A fitted model's guesses for materials that may not exist (not simulated directly)

formula & symmetry & method & highest polar longitudinal frequency [cm-1] \\
\hline
yttrium osmium oxide (Y$_{3}$OsO$_{7}$) & Cmcm & ML-r²SCAN and HSE06 & 775 \\